Please note that all values here are machine-learned estimates of the indicated method's results, not actual calculations or measurements. Some random noise has been added.

According to ML-predicted HSE06, the pair binding energy (neutral charge states, negative if unbound) for the Sc interstitial and Pd on the Ge sublattice on neighbouring sites in SiGe, ordered as zinc blende (the real alloy is random) equals 1.8 eV.
In ML-predicted HSE06, the pairwise binding energy associated with a complex of a single Ag interstitial and Zr on the Si sublattice at nearest-neighbour separation in SiGe, ordered as zinc blende (the real alloy is random) (remark: all defects neutral) is 2.1 eV.
When the nearest-neighbour configuration of Se occupying one Si site and one vanadium atom in an interstitial position in SiGe, ordered as zinc blende (the real alloy is random) (remark: all defects neutral) is treated with ML-predicted HSE06, the binding energy is 0.5 eV.
Method: ML-predicted HSE06; property: neutral binding energy (referenced to the two isolated neutral defects, positive if pairing is favoured); structure: the Na-on-Si substitution as a nearest neighbour of substitutional Ga in Si; value: 1.04 eV.
For a system consisting of a defect pair in SiGe, ordered as zinc blende (the real alloy is random) with Y on the Si sublattice next to interstitial Ag, the ML-predicted HSE06 binding energy (cost of moving the two defects far apart, all species neutral) is 3.0 eV.
The interstitial trapping energy (energy before capture minus energy after, neutral charge states throughout) for a single Cu interstitial bound to a vacancy decorated with three N on adjacent substitutional sites in silicon, according to ML-predicted HSE06, is about 2.1 eV.
